Rough figures, taken from calculations and perturbed at random.

For a complex of Si-site B and an O-site vacancy ($\mathrm{B_{Si}}$–$\mathrm{V_{O}}$) in hafnon (HfSiO$_{4}$), the binding energy (positive if they attract) (B_Si(0) + v_O(+2) → B_Si–v_O(+2)) expected from approximate r²SCAN is 1.79 eV.
The short answer is that the approximate HSE06+SOC hole barrier from the first layer into the second for InP/In0.625Ga0.375As0.75P0.25 on InP(001) is -0.5 eV.
At the approximate r²SCAN with hybrid band edges level, the electron barrier for the Sc$_{0.9}$Si$_{0.1}$O$_{0.94}$N$_{0.4}$/GaN interface (remark: a learned potential made the glass; this method failed a lab check: barrier for electrons) is 0.9 eV.
With exchange and correlation described by approximate r²SCAN+rVV10 with HSE06 band edges, the electron barrier for the hexagonal Zr(0001)/CdSb-type ZnAs(001) interface (remark: this method failed a lab check: a barrier's change between two metals on one substrate) is about 0.50 eV.
Next is a Σ19(331) grain boundary in Co with substitutional F at the loose site, where approximate LDA (VASP) puts the segregation energy per defect at -2.0 eV.
System: the fcc Pd(111)/trigonal PtSe$_{2}$(0001) interface; functional: approximate r²SCAN+rVV10; work of separation: 2.07 J/m².
Applied to a complex of Al-site Y and Al-site Y ($\mathrm{Y_{Al}}$–$\mathrm{Y_{Al}}$) in wurtzite AlN (P6$_{3}$mc, no. 186), approximate r²SCAN gives the transition level above valence band (+1/0) as 0.14 eV.
The approximate HSE06 number for the binding energy (positive if they attract) (Mg_Si(0) + K_i(+1) → Mg_Si–K_i(+1)) of Mg on Si's site next to interstitial K in α-quartz SiO2 (P3221) (remark: the host may rearrange around Mg_Si–K_i(+1); Mg_Si–K_i(+1) may not be converged; the host may rearrange around Mg_Si(0)) is 1.78 eV.
Approximate HSE06 | interstitial Na at the GaP/Si(001) interface (1.69·10¹⁴ at./cm²) | segregation energy (from the interior of GaP) | -0.26 eV
[approximate r²SCAN+rVV10 with HSE06 band edges] The valence offset (film less substrate) for P-3m1 La2O3(01-11) on P21/c TaON(100) is about -0.25 eV.
We consider ML arsenene supported on Mg(10$\bar{1}$0), for which the approximate r²SCAN+rVV10 unrelaxed work of separation is about 0.68 J/m².
The approximate r²SCAN number for the energy relative to the main interface site (in place of As, in the fourth atomic layer of GaAs) of Bi in place of As at the interface of Al0.25Ga0.75As on GaAs(001) (1.56×10¹⁴ per cm²) is -0.01 eV.
The approximate r²SCAN result for the metastable transition level above valence band (-1/-2) of Al on Hf's site next to Sr on Hf's site in HfZrO4 (Pc, an ordered alloy) (remark: the host may rearrange around Al_Hf–Sr_Hf(-1)) is about 0.82 eV.
